These calculated values have been blurred a little, so none is exact

Formula	Space group	Case	Method	Remark	Result
Y3Al5O12	Ia-3d	mobile interstitial Sb with charge +5, garnet	approximate r2SCAN	In r2SCAN a form with the displaced host atom further from the guest, or the host further rearranged, lies up to 0.6 eV below the lowest compact form	hopping barrier for long-range diffusion (in all three dimensions) 2.87 eV
La2O3	P-3m1	interstitial Zn diffusion, hexagonal, charge 0	approximate r2SCAN	-	migration energy (within the (0 0 1) plane) 0.97 eV
ZnS	F-43m	In on Zn moving with a neighbouring V_Zn in the -1 charge state, zinc-blende	approximate r2SCAN	-	migration barrier (in all three dimensions) 1.64 eV
AlAs	F-43m	Au migration by the interstitial mechanism, zinc-blende, charge +1	approximate HSE06	-	migration barrier (in all three dimensions) 0.17 eV
Al2O3	C2/m	Ga interstitial with charge +3, θ-phase	approximate r2SCAN	-	hopping barrier for long-range diffusion (along [0 1 0]) 0.46 eV
Ga2O3	C2/m	Zn_Ga + V_Ga complex in charge state -4, β-phase	approximate r2SCAN	The guest and the vacancy have formal charges of one sign, so they may repel, and be kept together only by the definition	diffusion barrier (along [0 0 1]) 1.94 eV